Output of a DFT surrogate for real and hypothetical materials (not calculations):

Within ML-r²SCAN+rVV10, amorphous Al96Hf4 oxide (remark: a learned potential made the glass) is found to have an energy of formation from the elements of -3.25 eV/atom. Within ML-r2SCAN, neutral $\mathrm{V_{Gd}}$ in Gd$_{2}$Zn$_{6}$Ge$_{3}$ (space group P$\bar{6}$2m) (Gd-rich) is found to have an E$_{form}$ of 2.87 eV. Within ML-r²SCAN+rVV10, I-42d MgGeAs2(110) on F-43m BP(110) (remark: this method failed a lab check) is found to have a work of separation W$_{sep}$ of 1.44 J m⁻². Within ML-r²SCAN with HSE06 band edges, $\mathrm{Rh_{O}}$ in barium metagermanate (BaGeO$_{3}$) (space group C2/c) (remark: further charges may be stable) is found to have a trap level E$_{t}$ − E$_{v}$ (0/−) of 3.50 eV. Fe$_{6}$Co$_{3}$Sn$_{7}$Ge$_{2}$ (space group P6/mmm) was studied in ML-PBEsol, where its shear modulus equals 73 GPa. Within ML-r²SCAN+rVV10, amorphous Al66Mo34 oxynitride with 46% N (remark: a learned potential made the glass) is found to have a dens. of 4.34 g/cm3. Within an ML model of a learned potential, amorphous 64.4SiO$_{2}$·14.9Y$_{2}$O$_{3}$·14.9MgO·5.7TiO$_{2}$ is found to have a dens. of 3.20 g/cm3. Within an ML model of the study of a defect (r²SCAN, against HSE06's band edges), $\mathrm{Ni_{i}}$ in MgAl$_{2}$GeN$_{4}$ (space group I$\bar{4}$2m) (remark: further charges may be stable) is found to have a ΔE$_{f}$ of the defect at midgap under optimal growth conditions for its formation of 4.87 eV. Within ML-r2SCAN, Sr$_{2}$Si$_{3}$S$_{8}$ (space group P2$_{1}$/c) is found to have a shear modulus of 14.8 GPa. Within ML-r2SCAN, amorphous Co$_{93}$Mo$_{7}$ alloy (remark: a learned potential made the glass) is found to have a dens. of 9.07 g/cm3. the Sr$_{0.5}$Ca$_{0.5}$Hf$_{0.5}$Sn$_{0.5}$O$_{3}$/PbTiO$_{3}$ heterojunction grown on La$_{0.5}$Bi$_{0.5}$AlO$_{3}$(001) was studied in an ML model of a dielectric-dependent hybrid with spin–orbit coupling (remark: this method failed a lab check), where its valence band offset ΔE$_{v}$ (positive if lower in PbTiO$_{3}$) equals -1.88 eV. Within ML-r2SCAN, Zn$_{7}$(CsPO$_{4}$)$_{4}$(PO$_{4}$)$_{2}$ (space group P$\bar{1}$) is found to have an effective hole mass of 19.8 mₑ. Within ML-r²SCAN+rVV10 with HSE06 band edges, P21/c As2Se3(010) on P-3m1 Mg3Sb2(0001), fit 3 is found to have a valence band offset ΔE$_{v}$ (positive if lower in Mg$_{3}$Sb$_{2}$) of -1.51 eV. BaGa (space group Cmmm) was studied in ML-r2SCAN, where its formation energy from the elements equals -0.46 eV/atom. Within ML-r2SCAN, neutral $\mathrm{V_{N}}$ in BaCeN$_{2}$ (space group R$\bar{3}$m) (N-rich) is found to have an E$_{form}$ of 1.87 eV. Within an ML model of a dielectric-dependent hybrid with spin–orbit coupling, KTa0.5Nb0.5O3/NaTa0.5Sb0.5O3 on SrTiO3(001) (remark: this method failed a lab check) is found to have a valence band offset ΔE$_{v}$ (positive if lower in NaTa$_{0.5}$Sb$_{0.5}$O$_{3}$) of 0.53 eV.